Rough figures, taken from calculations and perturbed at random.

The VBM of TbAsO4 relative to CaPtO3 for I41/amd TbAsO4(100) on Cmcm CaPtO3(010) (remark: 4f levels left out), according to approximate r2SCAN+rVV10 with HSE06 band edges, is -4.22 eV.
Estimated highest saddle-point energy for solute jumps for diffusion of oxygen-site nitrogen via oxygen vacancies in θ-Al2O3 (C2/m, q = +1) (approximate r²SCAN): about 2.56 eV.
Approximate PBE0 predicts the acceptor ionization energy (0/−) for a scandium substitutional on hafnium next to the oxygen vacancy in ordered Hf0.5Zr0.5O2 (Pc, an ordered alloy) to be about 4.71 eV.
The entry for diffusion of nickel-site rhenium via nickel vacancies in fluorite-type NiSi2 (Fm-3m) (remark: The final single points moved r2SCAN's barrier by +0.30 eV, so it depends on the k-points, or on which electronic state a run finds; In r2SCAN the search met a form with two or more host atoms on other elements' sites, 2.6 eV under the path's top; The r2SCAN search in 96 sites also met a path whose top is at only about 2.8 eV) records the approximate r²SCAN migration energy (Em) for three-dimensional transport as about 4.41 eV.
Within approximate r2SCAN+rVV10 with HSE06 band edges, the CBM of Mo0.25W0.75Te2 relative to In2Se3-oct for Mo0.25W0.75Te2 on In2Se3-oct (remark: unreliable, as it has next to no gap) comes to 0.72 eV.
Turning to S in place of As at the interface of Al0.25Ga0.75As on GaAs(001) (0.78×10¹⁴ per cm²), the approximate r²SCAN ΔE_seg (Al0.25Ga0.75As bulk → interface) amounts to about 0.0 eV.
Checked the approximate HSE migration energy (Em) for three-dimensional transport for He(i) migration in diamond-cubic Si (Fd-3m, q = 0) and got 0.09 eV.
